These calculated values have been blurred a little, so none is exact.

In the case of HfSe3 on BiITe, the ΔE_c (HfSe3 relative to BiITe) from approximate r²SCAN+rVV10 with HSE06 band edges is 0.35 eV.
The value we adopt for the approximate HSE06 + spin-orbit coupling ΔE_c (Si0.46875Ge0.53125 relative to Si0.15625Ge0.84375) of the SiGe (Ge fraction 0.84375)/SiGe (Ge fraction 0.53125) interface, strained to Si0.15625Ge0.84375 (001) is about -0.48 eV.
Property: ΔE_c (HgCdTe2 relative to Al2O3); system: HgCdTe2 (001) [P-4m2] [zincblende (100)] on top of alumina (100) [C2/m]; approximate r²SCAN+rVV10 with HSE06 band edges value: about -3.11 eV.
We consider Bi in place of As at the interface of In0.25Ga0.75As on GaAs(001) (0.78×10¹⁴ per cm²), for which the approximate r2SCAN E_seg (relative to bulk GaAs) is -0.02 eV.
Approximate r²SCAN+rVV10 with HSE06 band edges | the 2D heterostructure lanthanum oxychloride/tungsten sulfoselenide (remark: this method failed a lab check: barrier for holes) | ΔE_v (WSeS relative to LaOCl) | about 2.11 eV
The approximate r2SCAN number for the peak energy of the highest guest-atom jump of diffusion of the In(Ti)-Va(Ti) complex in rutile TiO2 (charge state -5) (remark: The guest and the vacancy have formal charges of one sign, so they may repel, and be kept together only by the definition) is 1.5 eV.
For B migration by the interstitial mechanism in Ge (Fd-3m, diamond-cubic, charge +1), we find the approximate r2SCAN E_m (3D) to be about 0.55 eV.
System: a Hf-on-Si substitution in beta-Si3N4 (remark: some electrons of Hf_Si(-2) may be the host's own); functional: approximate HSE06; (-2/-1) charge transition level above the VBM: about 5.1 eV.
In the case of diffusion of the Si(Ag)-Va(Ag) complex in fcc Ag, the energy of vacancy formation from approximate r2SCAN is 0.8 eV.
For the energy of segregation from the bulk of Si-site As at the junction of amorphous Ti0.50Si0.50 with Si (sample no. 14, layer 1, site no. 3, local environment: 4 Ti, 2 Si), approximate r²SCAN (VASP, unrelaxed) yields -0.80 eV.
